# Predictions of a model fitted to DFT for possibly hypothetical materials

1. HfTh₂Ni₆P₆ (hafnium thorium nickel phosphide) in P4₂/mmc: ML-DFT (r2SCAN) elastic stiffness C11 268 GPa
2. Nb₁₀Ga₆C (niobium gallium carbide) in Pm: ML-DFT (r2SCAN) elastic stiffness C11 331 GPa